# Estimates from a network trained on simulations for possibly hypothetical materials (not first-principles results)

Formula, Space group, System, Theory, "Isotopically pure average lattice thermal conductivity at 300 K (r2SCAN, BTE) [W m-1 K-1]"
Se5S, P-4m2, temperature: 300, ML-r2SCAN+rVV10, 1.20